Rough figures, taken from calculations and perturbed at random

We ran approximate r2SCAN on Ga in interstitial configuration carrying total charge +3 in ZnSe (F-43m) (zinc-blende) and found that its long-range migration barrier (in all three dimensions) is 2.23 eV.